# Surrogate-model predictions for known or invented materials (not simulated directly)

[ML-r2SCAN meta-GGA] isokite (CaMg(PO4)F), evaluated at temperature T = 300 K: kL (no isotope scattering) = 2.05 W/mK
[ML-r2SCAN with hybrid band edges] a-Y0.9Al0.1O1.5/Ga2AsP insulator-semiconductor interface (remark: a learned potential made the glass; this method failed a lab check): electron tunneling barrier = 1.44 eV